Rough figures, taken from calculations and perturbed at random.

For the rigid work of separation for amorphous HfSiO₄ with a largely disordered NiZr metal gate, with 2 interfacial O atoms per nm² (remark: a learned potential made the glass), the approximate r²SCAN value is 2.2 J/m2.
The approximate r²SCAN lowest calculated energy vs. the NN pair (charge +1, separation 3.99 Å) for N replacing O complexed with a vacant O site in cubic scandia (Ia3̄, cubic) is about 0.22 eV.
With approximate HSE06 + spin-orbit coupling, the VBO (first layer relative to the second layer) for MgS0.5625Te0.4375/Hg0.3125Mg0.6875Se on ZnTe(001) is about 0.0 eV.
Density functional theory with approximate r²SCAN+rVV10 puts the unrelaxed W_sep for Ru(101̄1)/1L-WS₂ at about 1.5 J/m2.
Property: segregation energy relative to the bulk; system: Si-site Se at the junction of amorphous Ti₀.₃₃(Si,Ge)0.67 with Si₀.₅Ge₀.₅ (sample no. 4, layer 3, site no. 1, local environment: 3 Ge, 1 Si); approximate r²SCAN (VASP, relaxed, k points: 4) value: -1.42 eV.
Based on approximate r²SCAN, the binding energy for (Mg_Sc–Si_Sc)⁰ formed from Mg_Sc⁻¹ + Si_Sc⁺¹ (positive means attraction) for Mg on Sc's site next to Si on Sc's site in cubic Sc2O3 (Ia-3) is estimated at about 0.2 eV.
Evaluating the binding energy for EF at midgap (positive means attraction) for the Zn–vacancy pair in diamond cubic silicon (Fd3̄m, cubic) with approximate HSE gives about 2.01 eV.
Modelling a (314̄0) ruthenium grain boundary in its second structural form with C occupying the spacious substitutional site with approximate r²SCAN, one finds that the segregation energy normalised per defect is 0.30 eV.
For P-62m TaN(10-10) on F-43m CdTe(110) (remark: this method failed a lab check: a barrier's change between two metals on one substrate), we find the approximate r²SCAN+rVV10 with HSE06 band edges p-type SBH to be about 1.6 eV.
The entry for Sn for Si in plane 2 (site 1, with 1 Ge and 3 Si as neighbours) at a contact of amorphous Ti0.50(Si,Ge)0.50 on Si0.5Ge0.5, sample 13 records the approximate r²SCAN (VASP, relaxed, force limit: 0.01, spin orbit: False) change in electron barrier height (ΔΦB,n) as -0.02 eV.
For Ge migration by the vacancy mechanism in Pt (Fm-3m, fcc, on Pt's site, paired with a vacancy of Pt), the formation energy of a vacancy at the approximate r²SCAN level of theory is about 0.92 eV.
Our approximate r²SCAN estimate of the E(dopant in Al₀.₅Ga₀.₅As) − E(dopant in GaAs) for Mg in place of Al or Ga at the interface of Al0.5Ga0.5As on GaAs(001) (1.56×10¹⁴ per cm²) is 0.1 eV.
At the approximate HSE level, the binding energy for neutral pair from neutral constituents (positive means attraction) for C replacing O complexed with Y replacing Hf in HZO (HfZrO₄) (Pc, monoclinic, ordered arrangement of the alloy atoms) is 2.49 eV.
At the approximate r²SCAN level, the (+2/+1) CTL above the VBM for N replacing O complexed with Zr replacing Al in sapphire (aluminum oxide) is about 0.0 eV.
Based on approximate r²SCAN, the E_seg (relative to bulk In₀.₂₅Ga₀.₇₅As) for the Sc-on-Ga or Sc-on-In substitutional defect at the interface of In₀.₂₅Ga₀.₇₅As on (001) GaAs (0.78×10¹⁴ cm⁻²) is estimated at 0.0 eV.
Here the p-type SBH for the interface between HfIr₃ and Ge(110) (remark: this method failed its lab check) is given by approximate r²SCAN with HSE06 band edges as -0.31 eV.
In the approximate HSE description of Hf on Si's site next to Zr on Si's site in α-quartz SiO2 (P3221), the binding energy for neutral pair from neutral constituents (positive means attraction) is -0.4 eV.
